Machine-learning estimates, not calculations

## P-3m1 SrMg2As2(0001) on P312 SrGeTeO6(11-22)
ML-estimated r2SCAN+rVV10 results
interfacial work of separation: 1.6 J m⁻²

## La₂Si₂O₇(011)/CdF₂(110)
ML-estimated r2SCAN+rVV10 results
interfacial work of separation: 1.3 J m⁻²

## LaCuO₃(011̄2)/InS(100)
ML-estimated r2SCAN+rVV10 results
remark: this method failed a lab check: work of separation
interfacial work of separation: 1.2 J m⁻²

## NbB(010)/ZnF₂(100)
ML-estimated r2SCAN+rVV10 results
remark: this method failed a lab check: work of separation
interfacial work of separation: 2.5 J m⁻²

## YRh₂(100)/MoO₃(100)
ML-estimated r2SCAN+rVV10 results
remark: this method failed a lab check: work of separation
interfacial work of separation: 3.1 J m⁻²

## MgB₂(101̄1)/PdS(001)
ML-estimated r2SCAN+rVV10 results
remark: this method failed a lab check: work of separation
interfacial work of separation: 2.3 J m⁻²

## Sb₂Te(0001)/Ni₂Si(101)
ML-estimated r2SCAN+rVV10 results
interfacial work of separation: 1.5 J m⁻²

## BaNiO₃(101̄0)/MgAl₂O₄(111)
ML-estimated r2SCAN+rVV10 results
interfacial work of separation: 2.3 J m⁻²

## ThTe(110)/YMg(100)
ML-estimated r2SCAN+rVV10 results
interfacial work of separation: 1.8 J m⁻²

## BeS(110)/KrF₂(112)
ML-estimated r2SCAN+rVV10 results
interfacial work of separation: 1.1 J m⁻²

## Pt₃Sn(111) on top of Ti₂N(101)
ML-estimated r2SCAN+rVV10 results
remark: this method has passed no lab check, and failed one on pairs that react
interfacial work of separation: 3.7 J m⁻²

## Hf₃Te₂(001)/TmTl(100)
ML-estimated r2SCAN+rVV10 results
interfacial work of separation: 1.7 J m⁻²

## BaF₂(111)/Zr₂N₂S(0001)
ML-estimated r2SCAN+rVV10 results
interfacial work of separation: 0.5 J m⁻²

## RbAlF₄(001)/Ca₃VN₃(100)
ML-estimated r2SCAN+rVV10 results
interfacial work of separation: 0.4 J m⁻²

## Al(111)/In(110)
ML-estimated r2SCAN+rVV10 results
interfacial work of separation: 1.2 J m⁻²

## Sb₂Te₂Se(0001)/CaAgP(101̄0)
ML-estimated r2SCAN+rVV10 results
interfacial work of separation: 0.8 J m⁻²

## Cr₃C₂(001)/NaInS₂(101̄4)
ML-estimated r2SCAN+rVV10 results
remark: this method failed a lab check: work of separation
interfacial work of separation: 2.2 J m⁻²

## InTe(100)/PtSe₂(0001)
ML-estimated r2SCAN+rVV10 results
interfacial work of separation: 0.4 J m⁻²

## Ca₂Pt₃O₈(0001)/InNbO₄(010)
ML-estimated r2SCAN+rVV10 results
interfacial work of separation: 0.8 J m⁻²

## NbO(100)/Ge(110)
ML-estimated r2SCAN+rVV10 results
remark: this method failed a lab check: work of separation
interfacial work of separation: 3 J m⁻²

## Pt(001) on top of Sr₂TiO₄(001)
ML-estimated r2SCAN+rVV10 results
remark: this method failed a lab check: a work of adhesion's change between two substrates
interfacial work of separation: 1.4 J m⁻²

## VNi₃(101)/Pd₂Si(101̄0)
ML-estimated r2SCAN+rVV10 results
interfacial work of separation: 4.5 J m⁻²

## HfRu(110)/V₅Si₃(100)
ML-estimated r2SCAN+rVV10 results
interfacial work of separation: 4.3 J m⁻²

## BaAg₂(112)/IrSi(101)
ML-estimated r2SCAN+rVV10 results
interfacial work of separation: 2.1 J m⁻²